At the ML-hybrid DFT (HSE06) level, the (121) surface plane of Mo2Y5LaO13 (Pnma, No. 62) (from the bulk band edges) shows a valence band maximum below the vacuum level of 4.82 eV.